Estimated by a model fitted to DFT

1. orthorhombic ZrPtGe (100) on a tetragonal Ta₂Ni (101) substrate: ML-r²SCAN+rVV10 work of separation W_sep 3.99 J/m²
2. tetragonal CuAl₂ (110) on a rhombohedral Ga₂O₃ (0001) substrate: ML-r²SCAN+rVV10 (remark: this method failed a lab check: work of separation) work of separation W_sep 2.72 J/m²
3. hexagonal Mg (10-11) on a cubic Ni (110) substrate: ML-r²SCAN+rVV10 work of separation W_sep 3.18 J/m²
4. P63/mmc Ta4AlC3(0001) on Fm-3m LiI(110): ML-r²SCAN+rVV10 (remark: this method failed a lab check: work of separation) work of separation W_sep 0.79 J/m²
5. trigonal PtSe₂ (0001) on an orthorhombic MoO₃ (100) substrate: ML-r²SCAN+rVV10 (remark: this method failed a lab check: work of separation) work of separation W_sep 0.23 J/m²
6. tetragonal Ta₂B (211) on a cubic YMg (100) substrate: ML-r²SCAN+rVV10 work of separation W_sep 3.06 J/m²
7. rhombohedral Ni₃C (01-12) on an orthorhombic VB (010) substrate: ML-r²SCAN+rVV10 work of separation W_sep 5.19 J/m²
8. cubic Ti₃InN (100) on a tetragonal AuBr (001) substrate: ML-r²SCAN+rVV10 (remark: this method failed a lab check: work of separation) work of separation W_sep 1.37 J/m²
9. rhombohedral BaSnF₆ (01-12) on a tetragonal Sr₄P₂O (001) substrate: ML-r²SCAN+rVV10 work of separation W_sep 0.78 J/m²
10. orthorhombic HfSi₂ (010) on a tetragonal SnO₂ (100) substrate: ML-r²SCAN+rVV10 (remark: this method failed a lab check: work of separation) work of separation W_sep 3.44 J/m²
11. P6/mmm LaCu2(0001) on P63/mmc Zr(0001): ML-r²SCAN+rVV10 work of separation W_sep 3.4 J/m²
12. P6/mmm LaZn5(11-21) on P42/mnm MoO2(001): ML-r²SCAN+rVV10 work of separation W_sep 2.05 J/m²
13. hexagonal AuSn (10-11) on a tetragonal MoSi₂ (001) substrate: ML-r²SCAN+rVV10 work of separation W_sep 1.98 J/m²
14. orthorhombic HfTe₅ (010) on a cubic SmRh (100) substrate: ML-r²SCAN+rVV10 work of separation W_sep 2.05 J/m²
15. Fm-3m Cu(111) on Cmcm BaPdS2(010): ML-r²SCAN+rVV10 (remark: this method failed a lab check: work of separation) work of separation W_sep 1.08 J/m²
16. Pm-3m HoHg(111) on P63/mmc Pt2B(10-10): ML-r²SCAN+rVV10 work of separation W_sep 3.38 J/m²
17. cubic ScPt₃ (110) on an orthorhombic La₂TiO₅ (001) substrate: ML-r²SCAN+rVV10 (remark: this method failed a lab check: work of separation) work of separation W_sep 2.12 J/m²
18. F-43m ZnSe(100) on P-43m Cu3NbS4(100): ML-r²SCAN+rVV10 work of separation W_sep 1.01 J/m²
19. orthorhombic Co₂Si (101) on a cubic Mo (110) substrate: ML-r²SCAN+rVV10 work of separation W_sep 5.27 J/m²
20. orthorhombic SnS (100) on a rhombohedral RbTbS₂ (10-14) substrate: ML-r²SCAN+rVV10 work of separation W_sep 0.5 J/m²
21. cubic Bi₂Ir₂O₇ (111) on a hexagonal CaAgAs (10-10) substrate: ML-r²SCAN+rVV10 (remark: this method failed a lab check: work of separation) work of separation W_sep 1.82 J/m²
22. cubic ScAl₃ (100) on a cubic Xe (100) substrate: ML-r²SCAN+rVV10 (remark: this method failed a lab check: work of separation) work of separation W_sep 0.17 J/m²
23. tetragonal Gd₂BiO₂ (001) on a cubic Nb (100) substrate: ML-r²SCAN+rVV10 work of separation W_sep 3.22 J/m²
24. cubic MgAu (110) on a cubic TmAu (110) substrate: ML-r²SCAN+rVV10 work of separation W_sep 2 J/m²